ML estimates for possibly hypothetical materials (not simulated directly).

Calculations on NbN(100)/ML ZrS3 with ML-r2SCAN+rVV10 yield a unrelaxed work of separation of 2.65 J/m².
With ML-r2SCAN+rVV10, we obtain for monolayer α-In2Se3 (tetrahedral In down) on Ru(10-10) a unrelaxed work of separation of 4.29 J/m².
Calculations on CuZn(110)/ML Sb2Te3 with ML-r2SCAN+rVV10 yield a unrelaxed work of separation of 0.82 J/m².
Calculations on Cr(110)/ML HfS2 with ML-r2SCAN+rVV10 yield a unrelaxed work of separation of 2.41 J/m².
With ML-r2SCAN+rVV10, we obtain for VTe2/ML WSe2 a unrelaxed work of separation of 0.29 J/m².
With ML-r2SCAN+rVV10, we obtain for Tl(0001)/ML BiOBr a unrelaxed work of separation of 0.34 J/m².
With ML-r2SCAN+rVV10, we obtain for NbN(100)/ML BiOI a unrelaxed work of separation of 0.69 J/m².
Calculations on Td-WTe2/ML ZrNCl with ML-r2SCAN+rVV10 yield a unrelaxed work of separation of 0.22 J/m².